Properties predicted by machine learning

rhombohedral HfIn₃Y₃Se₈ (space group R3̄m, No. 166) by ML-r²SCAN+rVV10 => ZPE 22 meV/atom
orthorhombic MgGeN₂ (magnesium germanium nitride) (space group Pca2₁, No. 29) by ML-r2SCAN => ZPE 83 meV/atom